# Estimates from a network trained on simulations for real and hypothetical materials

When AgYThS4 (space group Pca21) is calculated with ML-r²SCAN+rVV10, the effective mass of holes is 1.00 m₀. We ran ML-r²SCAN on CuMg2PtY2Zn2 (space group P-4m2, no. 115) and found that its estimated band gap is 0.00 eV. We ran ML-r²SCAN on Ti4Mn2Mg5 (space group P2/m) and found that its rigidity modulus is 36.6 GPa. We ran ML-HSE06 on a learned potential's paths on V_Y migration in perovskite yttrium scandate (ion charge: 3, path: the easiest) and found that its activation energy for migration is 3.28 eV. We ran ML-r²SCAN+rVV10 on HgMgRa2S8 (space group P-1, no. 2) and found that its estimated band gap is 2.03 eV. We ran ML-r²SCAN+rVV10 on AgInSe3Zr (space group P21/m, no. 11) and found that its ΔEf is -0.89 eV per atom. We ran ML-r²SCAN+U on neutral V_Cd in C4CdFe3O12 (space group P1, no. 1) (Cd-rich) and found that its energy of formation is 2.12 eV. We ran ML-HSE06 on Se9Te3Y2 (space group P21/c, no. 14) and found that its estimated band gap is 1.30 eV. We ran ML-HSE06 on Br6FrSn (space group C2/c, no. 15) and found that its estimated band gap is 2.01 eV. When a neutral O vacancy in Tc2TiO6 (space group P42/mnm) (O-rich) is calculated with ML-r²SCAN, the energy of formation is 4.51 eV. When a-C10Si90 (2.244 g/cc) is calculated with ML-r²SCAN+rVV10 (remark: a learned potential made the glass), the elastic modulus is 119 GPa. We ran ML-r²SCAN on Ba in Al at 400 K and found that its ΔG_seg (bulk → GB) is -2.27 eV. We ran ML-r²SCAN on AuMn (space group Cmcm, no. 63) and found that its rigidity modulus is 36.1 GPa. When ML PtTe2 contacted by TiS2 is calculated with ML-r²SCAN+rVV10 with HSE06 band edges (remark: this method failed a lab check), the n-type barrier height is 1.03 eV. When Cu4TlY(1 1 1) surface (space group P21212, no. 18) is calculated with ML-r²SCAN, the surface formation energy is 1.31 J/m^2. We ran ML-r²SCAN+rVV10 on CaF2N2Sr3(0 1 0) surface (space group Cm, no. 8) and found that its surface formation energy is 0.96 J/m^2. When the FeB-type ZrGe (110)/orthorhombic GeS (100) interface is calculated with ML-r²SCAN+rVV10 with HSE06 band edges (remark: this method failed a lab check), the n-type barrier height is 0.78 eV. We ran ML-r²SCAN on Au2Be12InSn6 (space group P3m1, no. 156) and found that its rigidity modulus is 44.7 GPa. We ran ML-r²SCAN+rVV10 on a-(SiO2)0.49(B2O3)0.174(Al2O3)0.116(ZrO2)0.219 (remark: a learned potential made the glass) and found that its mass density is 2.79 g/cc. When Be2MgN(11-20) surface (space group P6322, no. 182) is calculated with ML-r²SCAN, the surface formation energy is 1.25 J/m^2. When N_Te in Cu2GeS2Te2Zn (space group C2, no. 5) is calculated with ML-DD-RSH-CAM (remark: further charges may be stable), the transition level ε(0/-) measured from the VBM is 0.12 eV. When the (111) surface of Na2MgCl4 (space group P41) is calculated with ML-r²SCAN, the surface formation energy is 0.28 J/m^2. We ran ML-r²SCAN and r²SCAN+rVV10 on AsBiOSe2 (space group R3m, no. 160) and found that its ε(0) is 94. When CaCuO2 (space group P21/c) is calculated with ML-r²SCAN, the average linear thermal expansion coefficient at 300 K is 11.2 ppm/°C.